A fitted model's guesses for known or invented materials (not simulated directly):

Calculations on Sc<sub>9</sub>Ni<sub>4</sub>Mg<sub>3</sub> in P4/mmm with ML-r2SCAN yield a Young's modulus of 78 GPa. Calculations on C<sub>2</sub>H<sub>6</sub>N<sub>6</sub>O<sub>2</sub> in Cc with ML-r²SCAN+rVV10 yield a Young's modulus of 22 GPa.